# Properties predicted by machine learning for real and hypothetical materials

With ML-r2SCAN+rVV10, we obtain for Al(111) grown on SnF3(100) a minimum distance across the interface d_min of 1.85 Å. Calculations on Na3MnNi3Ag3F15 (Imm2) with ML-r2SCAN+U yield a highest zone-center longitudinal optical phonon frequency of 572 cm^-1.